Rough figures, taken from calculations and perturbed at random.

Estimated Eb (Y_{La} (q = 0) + Zr_{La} (q = +1) ⇌ (Y_{La}–Zr_{La}) (q = +1), > 0 is attractive) for Y on La's site next to Zr on La's site in hexagonal La2O3 (P-3m1) (approximate DFT (r2SCAN)): about 0.61 eV.
Approximate DFT (r2SCAN) puts the Eb (Al_{Si} (q = -1) + V_{C} (q = +1) ⇌ (Al_{Si}–V_{C}) (q = 0), > 0 is attractive) for the Al_{Si}-V_{C} complex in 3C-SiC (F-43m, cubic) at 1.5 eV.
Modelling the Hf_{Zr}-N_{O} complex in monoclinic ZrO2 with approximate PBE0, one finds that the Eb (Hf_{Zr} (q = 0) + N_{O} (q = +4) ⇌ (Hf_{Zr}–N_{O}) (q = +4), > 0 is attractive) is -0.35 eV.
As for the B_{Si}-F_{i} complex in 4H-SiC (remark: B_Si–F_i can rearrange into a lower defect), the Eb (B_{Si} (q = -1) + F_{i} (q = -1) ⇌ (B_{Si}–F_{i}) (q = -2), > 0 is attractive) with approximate hybrid DFT (HSE06) comes out at -0.43 eV.
Note that the approximate hybrid DFT (HSE06) Eb (Fermi energy at mid-gap, > 0 is attractive) for the C_{As}-N_{As} complex in As1 Ga1 is -0.18 eV.
For Mg on Zr's site next to Mg on Zr's site in monoclinic ZrO2 (P21/c) (remark: the host may rearrange around Mg_Zr–Mg_Zr(-1)), we find the approximate hybrid DFT (HSE06) Eb (Mg_{Zr} (q = -1) + Mg_{Zr} (q = 0) ⇌ (Mg_{Zr}–Mg_{Zr}) (q = -1), > 0 is attractive) to be about 1.1 eV.
For the Be_{Ga}-H_{i} complex in Ga1 N1, the Eb (Be_{Ga} (q = -1) + H_{i} (q = +1) ⇌ (Be_{Ga}–H_{i}) (q = 0), > 0 is attractive) at the approximate hybrid DFT (HSE06) level of theory is about 1.6 eV.
Approximate hybrid DFT (HSE06) puts the Eb (F_{O} (q = +1) + Sr_{Hf} (q = -2) ⇌ (F_{O}–Sr_{Hf}) (q = -1), > 0 is attractive) for the F_{O}-Sr_{Hf} complex in Hf1 O2 (Pca2_1, orthorhombic) at about 0.85 eV.
Estimated Eb (Sr_{Hf} (q = -2) + Sr_{Hf} (q = -2) ⇌ (Sr_{Hf}–Sr_{Hf}) (q = -4), > 0 is attractive) for the Sr_{Hf}-Sr_{Hf} complex in o-HfO2 (Pca2_1, orthorhombic) (approximate DFT (r2SCAN)): about -0.4 eV.
For reference, the approximate DFT (r2SCAN) Eb (Cd_{Ga} (q = -1) + Zn_{Ga} (q = -1) ⇌ (Cd_{Ga}–Zn_{Ga}) (q = -2), > 0 is attractive) for Cd on Ga's site next to Zn on Ga's site in zinc-blende GaP (F-43m) is -0.71 eV.
Method: approximate hybrid DFT (HSE06); property: Eb (Fermi energy at the conduction band edge, > 0 is attractive); structure: the Ti_{Hf}-H_{i} complex in Hf1 O4 Zr1 (Pc, monoclinic, an ordered alloy); value: about 0.2 eV.
The table lists the approximate hybrid DFT (HSE06) Eb (F_{O} (q = -1) + Si_{Y} (q = -1) ⇌ (F_{O}–Si_{Y}) (q = -2), > 0 is attractive) for the F_{O}-Si_{Y} complex in bixbyite Y2O3 as 0.84 eV.
The Eb (N_{O} (q = -1) + Zr_{Sc} (q = +1) ⇌ (N_{O}–Zr_{Sc}) (q = 0), > 0 is attractive) obtained with approximate DFT (r2SCAN) for the N_{O}-Zr_{Sc} complex in cubic Sc2O3 (Ia-3, cubic) is 0.74 eV.
We consider the C_{S}-O_{S} complex in 2H-MoS2 (remark: C_S–O_S(-1) has its parts in two layers), for which the approximate hybrid DFT (HSE06) Eb (Fermi energy at the conduction band edge, > 0 is attractive) is about -0.05 eV.
The approximate hybrid DFT (HSE06) functional places the Eb (Fermi energy at the conduction band edge, > 0 is attractive) for the Si_{Ge}-V_{Ge} complex in tetragonal GeO2 (remark: Si_Ge–v_Ge(-4) may not be converged; Si_Ge–v_Ge can rearrange into a lower defect; v_Ge(-4) may not be converged; v_Ge can rearrange into a lower defect) at about -0.11 eV.
In approximate DFT (r2SCAN), the Eb (F_{O} (q = +1) + Sc_{Zr} (q = -1) ⇌ (F_{O}–Sc_{Zr}) (q = 0), > 0 is attractive) associated with the F_{O}-Sc_{Zr} complex in monoclinic ZrO2 (P2_1/c, monoclinic) is about 0.15 eV.
